Approximate values from a learned model for known or invented materials (not calculations).

[ML-r2SCAN] Ni2RuRh in I-4m2, tetragonal: plasma frequency = 5.34 eV
[ML-r2SCAN] Ca3AuIn3P2 in P-62m, hexagonal: plasma frequency = 3.38 eV
[ML-r2SCAN] ErFeCuGe2 in Pmma, orthorhombic: plasma frequency = 2.31 eV
[ML-r2SCAN] CaVGe3 in Cmmm: plasma frequency = 2.43 eV
[ML-r2SCAN] Be5Si3 in P4/ncc: plasma frequency = 4.92 eV
[ML-r2SCAN+rVV10] Ca2In5Bi4 in P2/m, monoclinic: plasma frequency = 4.02 eV
[ML-r2SCAN] Nb4AlSn7 in I-4m2, tetragonal: plasma frequency = 1.89 eV
[ML-r2SCAN] AgAu6In in Amm2: plasma frequency = 7.46 eV
[ML-r2SCAN] TiNbFe4Sn2 in P4/mmm: plasma frequency = 2.69 eV
[ML-r2SCAN] Sr2Au2Sn in Immm, orthorhombic: plasma frequency = 3.46 eV
[ML-r2SCAN+rVV10] Y2Se in P-3m1, trigonal: plasma frequency = 2.20 eV
[ML-r2SCAN] KPt2As2 in I4/mmm: plasma frequency = 4.74 eV
[ML-r2SCAN] YCoMg4Ga in P4/mmm, tetragonal: plasma frequency = 3.48 eV
[ML-r2SCAN] BaRu2As2 in I4/mmm, tetragonal: plasma frequency = 3.10 eV
[ML-r2SCAN] Y4Mn3Zn2Ni3Rh in P-6m2: plasma frequency = 2.38 eV
[ML-r2SCAN] Co3SiN4 in Pma2: plasma frequency = 1.28 eV